These calculated values have been blurred a little, so none is exact

approximate HSE06 predicts that B on Ga's site next to Be on Ga's site in wurtzite GaN in P63mc has an Eb for (B_Ga–Be_Ga)⁰ formed from B_Ga⁰ + Be_Ga⁰ (> 0 is attractive) of 0.22 eV.
approximate HSE06 gives a defect pair of a N-for-O substitution and a N-for-O substitution (N_O–N_O) in alpha-quartz SiO2 (remark: the host may rearrange around N_O–N_O(+2)) a double donor level (2+/+) above Ev of 0.74 eV.
approximate HSE06 predicts that a defect pair of a N-for-O substitution and a N-for-O substitution (N_O–N_O) in rutile GeO2 has an acceptor level (0/-) above Ev of 2.24 eV.
approximate HSE06 predicts that a defect pair of a Mg-for-Hf substitution and a N-for-O substitution (Mg_Hf–N_O) in monoclinic ordered Hf0.5Zr0.5O2 in Pc (chemically ordered alloy) has an Eb for (Mg_Hf–N_O)²⁺ formed from Mg_Hf²⁻ + N_O⁴⁺ (> 0 is attractive) of 3.35 eV.
approximate HSE06 gives a defect pair of a Ti-for-Zr substitution and a Zr vacancy (Ti_Zr–V_Zr) in baddeleyite (ZrO2) (remark: Ti_Zr–v_Zr can rearrange into a lower defect; v_Zr can rearrange into a lower defect) an Eb for (Ti_Zr–V_Zr)⁴⁻ formed from Ti_Zr⁰ + V_Zr⁴⁻ (> 0 is attractive) of 0.83 eV.
approximate HSE06 predicts that Sb on Si's site next to Zn on Si's site in diamond cubic Si in Fd-3m has an Eb for (Sb_Si–Zn_Si)⁻ formed from Sb_Si⁺ + Zn_Si²⁻ (> 0 is attractive) of 1.35 eV.
approximate HSE06 predicts that a defect pair of a Ca-for-Ga substitution and a N-for-O substitution (Ca_Ga–N_O) in monoclinic Ga2O3 (remark: Ca_Ga–N_O(+1) has rearranged away from the named sites; the host may rearrange around Ca_Ga–N_O(+1)) has a transition level (+/-) above Ev of 1.91 eV.
approximate HSE06 predicts that a defect pair of an Al vacancy and interstitial H (V_Al–H_i) in rhombohedral LaAlO3 (remark: the host may rearrange around v_Al–H_i(0)) has a transition level (0/2-) below Ec of 4.31 eV.
approximate r²SCAN predicts that vacancy-assisted diffusion of substitutional C on O sites in bixbyite In2O3 (neutral charge state) (remark: r2SCAN's barrier changed by -0.36 eV from the smaller supercell to the larger, so it may not be converged in the cell's size) has a migration barrier at least along [1 1 1] of 2.09 eV.
approximate HSE06 predicts that a defect pair of a Mg-for-Si substitution and a vanadium-for-Si substitution in 4H-SiC in P63mc has an acceptor level (0/-) above Ev of 0.56 eV.
approximate r²SCAN gives vacancy-assisted diffusion of substitutional W on Ti sites in anatase TiO2 (2- charge state) a ΔEm ([1 0 0] direction) of 3.06 eV.
approximate HSE06 predicts that a defect pair of a Ge-for-Al substitution and a Ti-for-Al substitution (Ge_Al–Ti_Al) in alpha-Al2O3 has an Eb for (Ge_Al–Ti_Al)²⁻ formed from Ge_Al⁻ + Ti_Al⁻ (> 0 is attractive) of -0.28 eV.
approximate HSE06 gives a defect pair of a Si-for-Al substitution and a Si-for-Al substitution (Si_Al–Si_Al) in wurtzite AlN in P63mc an Eb for (Si_Al–Si_Al)²⁺ formed from Si_Al⁺ + Si_Al⁺ (> 0 is attractive) of -0.15 eV.
approximate HSE06 predicts that a defect pair of a N antisite on the B site and a Si-for-B substitution (N_B–Si_B) in h-BN (remark: the host may rearrange around N_B–Si_B(0)) has a donor level (+/0) above Ev of 2.79 eV.
approximate HSE06 gives Mg on Hf's site next to Zr on Hf's site in monoclinic HfO2 in P21/c an Eb for (Mg_Hf–Zr_Hf)⁰ formed from Mg_Hf⁰ + Zr_Hf⁰ (> 0 is attractive) of 0.6 eV.
approximate HSE06 predicts that Ga on Sn's site next to interstitial H in rutile SnO2 in P42/mnm has a donor level (+/0) above Ev of -0.03 eV.